Calculated results with some random noise added

| formula | symmetry | system | functional | remark | result |
|---|---|---|---|---|---|
| alpha-quartz silica | - | aluminum replacing silicon complexed with carbon replacing oxygen | approximate hybrid DFT (HSE06) | Al_Si–C_O(0) has rearranged away from the named sites | association energy (Fermi level in the middle of the gap, positive = bound) -0.8 eV |
| zinc-blende GaP | F-43m | Mg on Ga's site next to a vacancy of Ga | approximate hybrid DFT (HSE06) | Mg_Ga–v_Ga can rearrange into a lower defect; v_Ga can rearrange into a lower defect | association energy (Mg_{Ga}⁻¹ + Vac_{Ga}⁻² ⇌ (Mg_{Ga}-Vac_{Ga})⁻³, positive = bound) -0.02 eV |
| 4H-silicon carbide | P6_3mc, hexagonal | interstitial hydrogen atom complexed with an interstitial hydrogen atom | approximate hybrid DFT (HSE06) | - | association energy (neutral defects, positive = bound) 2.48 eV |
| zinc-blende GaAs | F-43m | As on Ga's site next to Cu on Ga's site | approximate hybrid DFT (HSE06) | - | association energy (neutral defects, positive = bound) 2.11 eV |
| rutile germanium dioxide | - | silicon replacing germanium complexed with silicon replacing germanium | approximate hybrid DFT (HSE06) | - | association energy (Si_{Ge}⁰ + Si_{Ge}⁰ ⇌ (Si_{Ge}-Si_{Ge})⁰, positive = bound) 0.02 eV |
| m-hafnium oxide | - | carbon replacing oxygen complexed with tungsten replacing hafnium | approximate hybrid DFT (HSE06) | C_O–W_Hf can rearrange into a lower defect | association energy (C_{O}⁻¹ + W_{Hf}⁺¹ ⇌ (C_{O}-W_{Hf})⁰, positive = bound) 3.19 eV |
| cuprite cuprous oxide | - | zinc replacing copper complexed with zinc replacing copper | approximate hybrid DFT (HSE06) | - | association energy (Zn_{Cu}⁺¹ + Zn_{Cu}⁺¹ ⇌ (Zn_{Cu}-Zn_{Cu})⁺², positive = bound) -0.73 eV |
| IGZO | P2/m, monoclinic | aluminum replacing gallium complexed with an indium vacancy defect, ordered alloy structure | approximate hybrid DFT (HSE06) | the host may rearrange around Al_Ga–v_In(0); Al_Ga–v_In can rearrange into a lower defect; the host may rearrange around v_In(0) | association energy (Fermi level at the valence band maximum, positive = bound) 0.33 eV |
| periclase (magnesium oxide) | - | scandium replacing magnesium complexed with a magnesium vacancy defect | approximate hybrid DFT (HSE06) | - | association energy (Sc_{Mg}⁺¹ + Vac_{Mg}⁻¹ ⇌ (Sc_{Mg}-Vac_{Mg})⁰, positive = bound) 0.45 eV |
| beta-Ga2O3 | C2/m | C on O's site next to Ti on Ga's site | approximate hybrid DFT (HSE06) | - | association energy (C_{O}⁰ + Ti_{Ga}⁺¹ ⇌ (C_{O}-Ti_{Ga})⁺¹, positive = bound) -0.14 eV |
| cassiterite (tin dioxide) | - | niobium replacing tin complexed with an oxygen vacancy defect | approximate hybrid DFT (HSE06) | - | association energy (Nb_{Sn}⁺¹ + Vac_{O}⁰ ⇌ (Nb_{Sn}-Vac_{O})⁺¹, positive = bound) -0.28 eV |
| wurtzite aluminum nitride | P6_3mc, hexagonal | nitrogen vacancy defect complexed with an interstitial hydrogen atom | approximate hybrid DFT (HSE06) | - | association energy (Vac_{N}⁻¹ + H_{i}⁻¹ ⇌ (Vac_{N}-H_{i})⁻², positive = bound) 0.44 eV |
| hafnium silicate | I4_1/amd, tetragonal | boron replacing silicon complexed with yttrium replacing hafnium | approximate hybrid DFT (HSE06) | - | association energy (B_{Si}⁻¹ + Y_{Hf}⁻¹ ⇌ (B_{Si}-Y_{Hf})⁻², positive = bound) 0.37 eV |
| h-boron nitride | - | aluminum replacing boron complexed with silicon replacing boron | approximate hybrid DFT (HSE06) | - | association energy (Al_{B}⁰ + Si_{B}⁰ ⇌ (Al_{B}-Si_{B})⁰, positive = bound) -0.15 eV |
| bixbyite yttrium oxide | - | germanium replacing yttrium complexed with germanium replacing yttrium | approximate hybrid DFT (HSE06) | - | association energy (Ge_{Y}⁻¹ + Ge_{Y}⁻¹ ⇌ (Ge_{Y}-Ge_{Y})⁻², positive = bound) -0.1 eV |
| hexagonal lanthanum oxide | P-3m1, trigonal | yttrium replacing lanthanum complexed with an oxygen vacancy defect | approximate hybrid DFT (HSE06) | - | association energy (Y_{La}⁰ + Vac_{O}⁺² ⇌ (Y_{La}-Vac_{O})⁺², positive = bound) -0.01 eV |
| bixbyite In2O3 | Ia-3 | Zr on In's site next to a vacancy of O | approximate hybrid DFT (HSE06) | - | association energy (Zr_{In}⁺¹ + Vac_{O}⁺¹ + e⁻ ⇌ (Zr_{In}-Vac_{O})⁺¹, positive = bound) -0.69 eV |
| monoclinic zirconia | P2_1/c, monoclinic | germanium replacing zirconium complexed with germanium replacing zirconium | approximate hybrid DFT (HSE06) | - | association energy (Ge_{Zr}⁻² + Ge_{Zr}⁻² ⇌ (Ge_{Zr}-Ge_{Zr})⁻⁴, positive = bound) -0.3 eV |
| tetragonal SrTiO3 | I4/mcm | La on Sr's site next to Sc on Ti's site | approximate hybrid DFT (HSE06) | sensitive to the host's soft mode; the perfect host can distort, which the reference lacks | association energy (La_{Sr}⁺¹ + Sc_{Ti}⁻¹ ⇌ (La_{Sr}-Sc_{Ti})⁰, positive = bound) 0.09 eV |
| c-silicon | - | substitutional tin complexed with substitutional zinc | approximate hybrid DFT (HSE06) | - | association energy (Sn_{Si}⁰ + Zn_{Si}⁻² ⇌ (Sn_{Si}-Zn_{Si})⁻², positive = bound) -0.29 eV |
| germanium-I | - | substitutional boron complexed with substitutional phosphorus | approximate hybrid DFT (HSE06) | - | association energy (Fermi level at the valence band maximum, positive = bound) 0.06 eV |
| sapphire (alumina) | - | germanium replacing aluminum complexed with an oxygen interstitial | approximate hybrid DFT (HSE06) | - | association energy (Fermi level in the middle of the gap, positive = bound) 0.46 eV |
| rutile (titanium dioxide) | - | aluminum replacing titanium complexed with an interstitial hydrogen atom | approximate hybrid DFT (HSE06) | sensitive to the host's soft mode | association energy (Fermi level at the host's own trapped electron's level, positive = bound) 0.11 eV |
| sphalerite-type cadmium telluride | - | sodium replacing cadmium complexed with a cadmium vacancy defect | approximate hybrid DFT (HSE06) | - | association energy (Na_{Cd}⁻¹ + Vac_{Cd}⁰ + h⁺ ⇌ (Na_{Cd}-Vac_{Cd})⁰, positive = bound) 0.49 eV |
| cubic boron arsenide | - | arsenic–boron divacancy | approximate hybrid DFT (HSE06) | v_As–v_B(-2) can rearrange into a lower defect; v_As–v_B can rearrange into a lower defect; v_As(-1) can rearrange into a lower defect | association energy (Vac_{As}⁻¹ + Vac_{B}⁻¹ ⇌ (Vac_{As}-Vac_{B})⁻², positive = bound) 3.07 eV |